These calculated values have been blurred a little, so none is exact.

For the In<sub>0.25</sub>Ga<sub>0.75</sub>N/GaN(0001) interface, the approximate r²SCAN valence band step from GaN to In<sub>0.25</sub>Ga<sub>0.75</sub>N is about 0.25 eV.
The approximate HSE functional places the migration barrier within the (0 0 1) plane for Ag migration by the interstitial mechanism in LiTaO3 (R3c, rhombohedral, charge +2, unpaired electrons: 1) at 1.85 eV.
For interstitial H at the Ge/Si(001) interface (1.69×10¹⁴ atoms/cm²), we find the approximate r²SCAN E(impurity in Ge) − E(impurity in Si) to be about 0.4 eV.
Modelling F_i at the Si<sub>0.5</sub>Ge<sub>0.5</sub>/Ge(001) heterointerface (0.78×10¹⁴ atoms/cm²) (remark: the alloy is an ordered stand-in) with approximate r²SCAN, one finds that the segregation energy from bulk Ge is -0.26 eV.
Next is B in place of Al, Ga or In at the interface of In0.5Al0.5P on In0.5Ga0.5P(001) (1.55×10¹⁴ per cm²), where approximate r²SCAN puts the energy with respect to the principal interfacial site when replacing Ga in the eighth atomic plane of In<sub>0.5</sub>Ga<sub>0.5</sub>P at 0.04 eV.
The approximate r²SCAN functional places the migration energy (E<sub>m</sub>) for three-dimensional transport for W migration by the interstitial mechanism in BAs (F-43m, zinc-blende, charge 0) (remark: In r2SCAN the search met a form with two or more host atoms on other elements' sites, 2.8 eV under the path's top) at about 3.31 eV.
For the metastable ε(−1/−2) − E<sub>v</sub> for the V<sub>Ga</sub>–Be<sub>Ga</sub> complex in beta-Ga<sub>2</sub>O<sub>3</sub> (C2/m) (remark: Be_Ga–v_Ga can rearrange into a lower defect), the approximate HSE value is 1.99 eV.
In the approximate r2SCAN with HSE06 band edges description of a K/AlSb (110) Schottky contact (remark: this method failed a lab check: a barrier's change between two contacts on one III–V crystal; this method failed a lab check: a barrier's change between two nitrides or other such compounds on Si or Ge), the hole Schottky barrier is 0.74 eV.
Based on approximate r²SCAN, the migration energy (E<sub>m</sub>) for three-dimensional transport for calcium interstitial migration in zinc-blende ZnS (2+ charge state) is estimated at 1.1 eV.
Our approximate HSE estimate of the E<sub>c</sub> − ε(+3/+1) for the Cl<sub>O</sub>–C<sub>O</sub> complex in α-Al<sub>2</sub>O<sub>3</sub> (remark: the host may rearrange around C_O–Cl_O(+3)) is about 5.74 eV.
For Co migration by the interstitial mechanism in GaN (P63mc, wurtzite, charge +1, unpaired electrons: 2), the approximate r²SCAN upper limit on E<sub>mig</sub> for 3D diffusion is 0.93 eV.
Modelling Be in place of Ge or Si at the interface of Si0.75Ge0.25 on Si(001) (1.69×10¹⁴ per cm²) (remark: the alloy is an ordered stand-in) with approximate r²SCAN, one finds that the site energy w.r.t. the main interface site (substituting for Si, 1st Si<sub>0.75</sub>Ge<sub>0.25</sub> atomic layer) is about 0.1 eV.
Next is the Sr<sub>Hf</sub>–Sc<sub>Hf</sub> complex in HfZrO<sub>4</sub> (Pc, modeled as an ordered alloy), where approximate HSE puts the metastable E<sub>c</sub> − ε(−2/−3) at about 4.29 eV.
